Estimates, from a fitted model

For each compound: ML-estimated ε_∞; ML-estimated bulk modulus B [GPa]
Ge2TeS 14.5 39
barium cobalt fluoride BaCoF5 2.48 42
yttrium indium nitride Y0.78In0.22N 7.7 160
silver molybdenum oxide Ag4MoO5 5.4 63
Li2TeI6 5.9 16
potassium chromium nickel fluoride K3CrNi3F12 2.08 63
potassium palladium platinum bromide K2Pd0.05Pt0.95Br4 3.01 13
Sm4N2O3 5.5 120
NaLuAs4O12 2.95 71
titanium gallium telluride Ti2Ga6Te13 11.4 27
Te3AsP 32.6 32
cesium lithium gallium arsenide Cs2LiGaAs2 7.1 24
samarium calcium oxide Sm2CaO4 4.07 110
Y(BO2)3 3.09 160
lead zirconium titanium oxide PbZr0.8Ti0.2O3 5.5 110
vanadium platinum oxide V2PtO7 5.7 63
Ba2Lu2Ge2O9 3.40 100
chromium copper iron sulfide Cr2Cu0.1Fe0.9S4 11.8 80
antimony pentafluoride (SbF5) [P63/mmc, no. 194] 2.03 13
strontium indium nitride Sr3InN3 6.1 70
iron copper chromium selenide Fe0.9Cu0.1Cr2Se4 13.8 64
Bi1.99Tl0.01O3 6.0 57
rubidium zinc iron fluoride Rb4ZnFe3F12 2.20 67
HNbSiO5 3.65 70